film of cubic NbN(100) on In2Ge2O7(010) by ML-r2SCAN+rVV10 with HSE06 band edges (remark: this method failed a lab check) → φBn 0.03 eV
film of YPt2(110) on InSe(0001) [P-6m2] by ML-r2SCAN+rVV10 with HSE06 band edges (remark: this method failed a lab check) → φBn 0.45 eV
Fm-3m Ag(100) on Fm-3m MnO(100) by ML-r2SCAN+rVV10 with HSE06 band edges (remark: this method failed a lab check) → φBn 1.32 eV
film of ZrPtGe(101) on Sb2Se3(100) by ML-r2SCAN+rVV10 with HSE06 band edges (remark: this method failed a lab check) → φBn 0.46 eV
film of AuSn4(010) on Rb3AuO(100) by ML-r2SCAN+rVV10 with HSE06 band edges (remark: this method failed a lab check) → φBn 0.21 eV
film of SrPd5(10-10) on K3Bi(0001) by ML-r2SCAN+rVV10 with HSE06 band edges (remark: this method failed a lab check) → φBn -0.18 eV
film of hexagonal C(0001) on LaYO3(100), fit 2 by ML-r2SCAN+rVV10 with HSE06 band edges (remark: this method failed a lab check) → φBn 4.51 eV
film of Mo(110) on ZnGeAs2(110) by ML-r2SCAN+rVV10 with HSE06 band edges (remark: this method failed a lab check) → φBn 0.36 eV
film of ZrN(100) on BaCu2S2(100) by ML-r2SCAN+rVV10 with HSE06 band edges (remark: this method failed a lab check) → φBn 0.54 eV
film of Pd7Se2(001) on ZrSe3(001) by ML-r2SCAN+rVV10 with HSE06 band edges (remark: this method failed a lab check) → φBn 0.25 eV
film of Ir(111) on GaSb(110) by ML-r2SCAN+rVV10 with HSE06 band edges (remark: this method failed a lab check) → φBn 0.24 eV
Pm-3m LaPb3(110) on Cmc21 BaZnF4(010) by ML-r2SCAN+rVV10 with HSE06 band edges (remark: this method failed a lab check) → φBn 0.47 eV
I41/amd Mo2N(001) on P42/mmc PtS(101) by ML-r2SCAN+rVV10 with HSE06 band edges (remark: this method failed a lab check) → φBn 0.85 eV
film of TbZn(100) on As2Te3(001) by ML-r2SCAN+rVV10 with HSE06 band edges (remark: this method failed a lab check; 4f levels left out) → φBn 0.08 eV
Pm-3m TbMg(100) on P-3c1 Mg4Nb2O9(0001) by ML-r2SCAN+rVV10 with HSE06 band edges (remark: this method failed a lab check; 4f levels left out) → φBn 0.40 eV
film of MoSi2(110) on rhombohedral InSe(0001) by ML-r2SCAN+rVV10 with HSE06 band edges (remark: this method failed a lab check) → φBn -0.20 eV
film of Ti9Se2(010) on Ca3WO6(10-1) by ML-r2SCAN+rVV10 with HSE06 band edges (remark: this method failed a lab check) → φBn 0.35 eV
film of NbSe2(0001) on PtS(101) by ML-r2SCAN+rVV10 with HSE06 band edges (remark: this method failed a lab check) → φBn 1.01 eV
film of TaAs2(20-1) on hexagonal Si3N4(0001) by ML-r2SCAN+rVV10 with HSE06 band edges (remark: this method failed a lab check) → φBn 4.41 eV
film of TbZn(100) on LaOCl(001), fit 2 by ML-r2SCAN+rVV10 with HSE06 band edges (remark: this method failed a lab check; 4f levels left out) → φBn 0.81 eV
film of Cu6Sn5(001) on ZnTe(110) by ML-r2SCAN+rVV10 with HSE06 band edges (remark: this method failed a lab check) → φBn 1.27 eV
film of MoB2(01-12) on SrZn2As2(10-11) by ML-r2SCAN+rVV10 with HSE06 band edges (remark: this method failed a lab check) → φBn 0.59 eV
film of NiSi2(111) on Lu2Ti2O7(100) by ML-r2SCAN+rVV10 with HSE06 band edges (remark: this method failed a lab check) → φBn 0.63 eV
Pm-3m YPt3(111) on R-3m KYS2(0001) by ML-r2SCAN+rVV10 with HSE06 band edges (remark: this method failed a lab check) → φBn 2.97 eV
I4/mmm NbPd3(001) on R-3m B6P(10-11), fit 2 by ML-r2SCAN+rVV10 with HSE06 band edges (remark: this method failed a lab check) → φBn 1.52 eV
Pm-3m Ti3AlC(100) on P2/c YTaO4(11-1), fit 2 by ML-r2SCAN+rVV10 with HSE06 band edges (remark: this method failed a lab check) → φBn 1.12 eV
film of Au(111) on SnO2(100) by ML-r2SCAN+rVV10 with HSE06 band edges (remark: this method failed a lab check) → φBn -0.22 eV
film of V2GaC(0001) on SrO(100) by ML-r2SCAN+rVV10 with HSE06 band edges (remark: this method failed a lab check) → φBn 0.84 eV
Fm-3m Al(100) on Cmm2 V2MoO8(010) by ML-r2SCAN+rVV10 with HSE06 band edges (remark: this method failed a lab check) → φBn -0.22 eV
film of Mo5Si3(100) on Cu2SiSe3(010) by ML-r2SCAN+rVV10 with HSE06 band edges (remark: this method failed a lab check) → φBn 0.69 eV
P6/mmm YB2(11-20) on P-31m SrSb2O6(10-12) by ML-r2SCAN+rVV10 with HSE06 band edges (remark: this method failed a lab check) → φBn 0.19 eV
film of HfSi(001) on Ca2Ge(011) by ML-r2SCAN+rVV10 with HSE06 band edges (remark: this method failed a lab check) → φBn 0.50 eV